Machine-learning estimates, not calculations

Si(100)/RbLaO2(0001) junction by ML-predicted r2SCAN+rVV10 → work of separation 0.46 J/m^2
Ru4Si3(010)/Bi2GeO5(100) junction by ML-predicted r2SCAN+rVV10 (remark: this method failed a lab check: work of separation) → work of separation 1.86 J/m^2
Pt2B(0001)/TaRu(110) junction by ML-predicted r2SCAN+rVV10 → work of separation 4.65 J/m^2
P63/mmc Pt2B(0001) on Pca21 HfO2(210) by ML-predicted r2SCAN+rVV10 (remark: this method failed a lab check: work of separation) → work of separation 1.41 J/m^2
Li(110) on GeO2(101) (rutile type) by ML-predicted r2SCAN+rVV10 (remark: this method failed a lab check: a work of adhesion's change between two substrates) → work of separation 3.55 J/m^2
TaAs2(20-1)/Ti3AlN(110) junction by ML-predicted r2SCAN+rVV10 → work of separation 3.61 J/m^2
I4/mmm BaO2(001) on P-4m2 Ga2AsP(112) [zincblende (110)] by ML-predicted r2SCAN+rVV10 → work of separation 0.45 J/m^2
PbTi3O7(100)/Bi2Te2Se(0001) junction by ML-predicted r2SCAN+rVV10 → work of separation 0.29 J/m^2
NaCl(100)/BaTe(100) junction by ML-predicted r2SCAN+rVV10 → work of separation 0.27 J/m^2
Fddd TiSi2(010) on Cmcm BaPdS2(110) by ML-predicted r2SCAN+rVV10 (remark: this method failed a lab check: work of separation) → work of separation 1.13 J/m^2
Sc5Si3(10-10)/HoRh(110) junction by ML-predicted r2SCAN+rVV10 → work of separation 2.97 J/m^2
CsF(100)/La2O2S(0001) junction by ML-predicted r2SCAN+rVV10 → work of separation 0.37 J/m^2
hexagonal NbN(10-10)/TiSb2(101) junction by ML-predicted r2SCAN+rVV10 → work of separation 1.33 J/m^2
Pm-3m FeCo(110) on Fm-3m K2SnCl6(110) by ML-predicted r2SCAN+rVV10 (remark: this method failed a lab check: work of separation) → work of separation 0.8 J/m^2
C2 Ni5Ge3(100) on R-3m CuInO2(01-12) by ML-predicted r2SCAN+rVV10 (remark: this method failed a lab check: work of separation) → work of separation 1.75 J/m^2
LaRh2(110)/MoP(10-11) junction by ML-predicted r2SCAN+rVV10 → work of separation 3.47 J/m^2
WC(10-10)/LaInO3(100) junction by ML-predicted r2SCAN+rVV10 (remark: this method failed a lab check: work of separation) → work of separation 1.89 J/m^2
Cmmm Ta5B6(010) on P42/mnm Bi2MgO6(100) by ML-predicted r2SCAN+rVV10 (remark: this method failed a lab check: work of separation) → work of separation 4.48 J/m^2
Ta3Al2C(100)/TiSi2(010) (Cmcm) junction by ML-predicted r2SCAN+rVV10 → work of separation 4.08 J/m^2
BeAl2O4(100)/AlTaO4(001) junction by ML-predicted r2SCAN+rVV10 → work of separation 2.01 J/m^2
YbIn(110)/Cu2HgSiTe4(110) junction by ML-predicted r2SCAN+rVV10 (remark: this method failed a lab check: work of separation) → work of separation 1.76 J/m^2
Cu(111) on SiC(110) (zinc blende type) by ML-predicted r2SCAN+rVV10 (remark: this method failed its lab check) → work of separation 2.83 J/m^2
Sb(0001) on ReB2(10−10) (rhenium diboride structure) by ML-predicted r2SCAN+rVV10 (remark: this method has passed no lab check, and failed one on pairs that react) → work of separation 1.71 J/m^2
Cmcm VB(010) on Pm-3m CsPbCl3(110) by ML-predicted r2SCAN+rVV10 (remark: this method failed a lab check: work of separation) → work of separation 1.38 J/m^2
MoP2(111)/Co2AlSi2(01-11) junction by ML-predicted r2SCAN+rVV10 → work of separation 2.57 J/m^2
Mg2Ge(110)/KBr(100) junction by ML-predicted r2SCAN+rVV10 → work of separation 0.3 J/m^2
TiSi2(010) (Cmcm)/W5Si3(110) junction by ML-predicted r2SCAN+rVV10 → work of separation 4.05 J/m^2
P4/mmm FePt(001) on F-43m CdS(110) by ML-predicted r2SCAN+rVV10 (remark: this method failed a lab check: work of separation) → work of separation 1.74 J/m^2
Fddd TiSi2(111) on P6/mmm LaGa2(0001) by ML-predicted r2SCAN+rVV10 → work of separation 2.6 J/m^2
Ia-3 La2O3(110) on F-43m TiCoSb(110) by ML-predicted r2SCAN+rVV10 → work of separation 1.67 J/m^2
P63/mmc NbSe2(0001) on Pm-3n Nb3Ge(100) by ML-predicted r2SCAN+rVV10 → work of separation 2.22 J/m^2
PdSi(101)/Sc2C(10-10) junction by ML-predicted r2SCAN+rVV10 → work of separation 2.16 J/m^2